monoclinic CrSrLiO4 in P21/m | ML-r2SCAN+U | hole density-of-states effective mass: 8 m0
IrTa4Fe5 in P4/mmm | ML-r2SCAN | average imaginary part of the interband relative permittivity (800–2500 nm): 43
tetragonal Al2AgIr2MnTi2 in P-4m2 | ML-r2SCAN | E_coh per atom: 5.3 eV atom⁻¹
Pnma LaYO3(100) on P4/nmm LaSF(001) | ML-r2SCAN+rVV10 | interfacial dipole: -1.4 eV
tetragonal Ni5MnAs in P4/mmm | ML-r2SCAN+rVV10 | Fermi-level density of states: 0.50 per eV per atom
orthorhombic SrZn2F6 (013) in Immm | ML-r2SCAN | E_SS − E_V (filled surface states): 0.30 eV
Mn6V9In2Ag4 in R-3m | ML-r2SCAN | maximum integrated spin magnetization within an atomic sphere: 3.3 μ_B
trigonal Cu4SrBaSb4 in P-3m1 | ML-r2SCAN | frequency of the highest phonon mode: 185 cm^-1
rhombohedral ReLa6O12 in R-3 | ML-HSE06 | estimated smallest direct band-gap energy E_g,dir: 1.8 eV
triclinic PtPb15As24 in P1 | ML-r2SCAN+rVV10 | total magnetic moment per atom: 0.00 Bohr magnetons per atom
perovskite YScO3(100)/orthorhombic Sr2Sn(001) interface | ML-r2SCAN+rVV10 | minimum interfacial distance: 2.4 Å
tetragonal GaMg4Co5 in P4/mmm | ML-r2SCAN | S-wave velocity V_S: 3.4 km/s
tetragonal Hf5As4 in I4/m | ML-r2SCAN | bulk modulus under hydrostatic loading: 107 GPa
Fm-3m Pt(100) on Fd-3m Gd2Ti2O7(110) | ML-r2SCAN+rVV10 with HSE06 band edges (remark: this method failed a lab check; 4f levels left out) | p-type Schottky barrier: 3.0 eV
orthorhombic SnNa2As2 in Ibam, at 300 K | ML-r2SCAN+rVV10 | C_V/V: 1.5 MJ/(m³ K)
Nb15Ga2Ge in Cmmm | ML-r2SCAN | reflectance at the dip minimum: 52 %